Estimated by a model fitted to DFT

Ag(001) on a B-terminated ScB2(0001) (aluminium diboride structure) substrate / ML-r2SCAN+rVV10 (remark: this method has passed no lab check, and failed one on pairs that react) / separation work 2.89 J/m²
NiAl(110) on a Zr-terminated CaZrO3(010) (orthorhombic perovskite structure) substrate / ML-r2SCAN+rVV10 (remark: this method failed a lab check: a work of adhesion's change between two substrates) / separation work 1.27 J/m²
I-42d CuPN2(101) on P4/nmm BiOI(001) / ML-r2SCAN+rVV10 / ideal work of separation (W_sep) 0.42 J/m²
I4/mcm Hf2Ge(112) on P-3m1 PtSe2(0001) / ML-r2SCAN+rVV10 / ideal work of separation (W_sep) 2.08 J/m²
film of bcc Li(110) on cubic YSe(100) / ML-r2SCAN+rVV10 / ideal work of separation (W_sep) 0.71 J/m²
film of cubic Ni3Ge(110) on trigonal CaI2(0001) / ML-r2SCAN+rVV10 (remark: this method failed a lab check: work of separation) / ideal work of separation (W_sep) 0.6 J/m²
film of hexagonal Hf(0001) on hexagonal Ti(10-11) / ML-r2SCAN+rVV10 / ideal work of separation (W_sep) 4.08 J/m²
film of cubic SrMg(111) on hexagonal Zr(0001) / ML-r2SCAN+rVV10 / ideal work of separation (W_sep) 1.97 J/m²
Pm-3m VRh3(100) on Fm-3m ThGe(100) / ML-r2SCAN+rVV10 / ideal work of separation (W_sep) 3.64 J/m²
P4/nmm LaCuOSe(100) on F-43m LiAlSi(100) / ML-r2SCAN+rVV10 / ideal work of separation (W_sep) 1.4 J/m²
film of cubic ScB12(100) on fcc Cu(111) / ML-r2SCAN+rVV10 / ideal work of separation (W_sep) 2.93 J/m²
film of hexagonal NbAu2(10-10) on TiO2(101) (I41/amd) / ML-r2SCAN+rVV10 (remark: this method failed a lab check: work of separation) / ideal work of separation (W_sep) 2.33 J/m²